Surrogate-model predictions

Crystal & Method & Remark & Result \\
\hline
interface between calcium(001) and C49-type titanium disilicide (111) & ML-estimated r²SCAN+rVV10 & this method has passed no lab check, and failed one on pairs that react & work of separation (WoS) 2.01 J m⁻² \\
Pm-3m LaMg(100) on Fd-3m Si(110) & ML-estimated r²SCAN+rVV10 & this method failed a lab check: work of separation & work of interfacial separation 2.72 J m⁻² \\
Pd$_{3}$S(110) (Cmcm)/NdCd(110) (Pm$\bar{3}$m) stack & ML-estimated r²SCAN+rVV10 & - & work of interfacial separation 3.38 J m⁻² \\
Pm-3m YAg(110) on P4/mbm Nb3Si2(100) & ML-estimated r²SCAN+rVV10 & - & work of interfacial separation 2.88 J m⁻² \\
P63/mmc Zr(10-11) on Cmcm BaPd(010) & ML-estimated r²SCAN+rVV10 & - & work of interfacial separation 1.82 J m⁻² \\
hafnium monosilicide (210) (Pnma)/barium hexafluorotitanate (10$\bar{1}$0) (R$\bar{3}$m) stack & ML-estimated r²SCAN+rVV10 & this method failed a lab check: work of separation & work of interfacial separation 0.67 J m⁻² \\
magnesium sulfide (100) (Fm$\bar{3}$m)/hafnium oxide (110) (Fm$\bar{3}$m) stack & ML-estimated r²SCAN+rVV10 & - & work of interfacial separation 0.97 J m⁻² \\
interface between cerium(111) and nickel disilicide (110) & ML-estimated r²SCAN+rVV10 & this method has passed no lab check, and failed one on pairs that react & work of separation (WoS) 3.02 J m⁻² \\
samarium(0001) (P6$_{3}$/mmc)/Cu$_{2}$CdGeTe$_{4}$(001) (I$\bar{4}$2m) stack & ML-estimated r²SCAN+rVV10 & this method failed a lab check: work of separation & work of interfacial separation 2.04 J m⁻² \\
titanium aluminide (001) (P4/mmm)/potassium tetrachloroplatinate (111) (P4/mmm) stack & ML-estimated r²SCAN+rVV10 & this method failed a lab check: work of separation & work of interfacial separation 2.65 J m⁻² \\
I-42d ZnSnP2(110) on P4/nmm LaOF(100) & ML-estimated r²SCAN+rVV10 & - & work of interfacial separation 1.35 J m⁻² \\
interface between palladium(111) and sodium fluoride (110) & ML-estimated r²SCAN+rVV10 & this method failed a lab check: a work of adhesion's change between two substrates & work of separation (WoS) 0.63 J m⁻² \\